| compound | space group | functional | electron DOS effective mass [mₑ] |
|---|---|---|---|
| Rb2BaThSe4 | P2/m | ML-r2SCAN+rVV10 | 1.0 |
| Mg2MnCl6 | P-31m | ML-r2SCAN+U+rVV10 | 11 |
| C$_{26}$H$_{26}$O$_{8}$ | No. 2 | ML-r2SCAN+rVV10 | 6 |
| C$_{4}$H$_{12}$Cl$_{4}$ScN | No. 28 | ML-r2SCAN+rVV10 | 16 |